Surrogate-model predictions for real and hypothetical materials (not first-principles results):

When H2Sr3CeO6 [Aea2] is calculated with ML-r2SCAN + spin-orbit coupling, the spin-splitting coefficient αCB is 0.0698 eV Å. When BiTeI [Pnma, orthorhombic] is calculated with ML-r2SCAN+rVV10, the estimated volume deformation potential of the minimum direct band gap is 1.15 eV.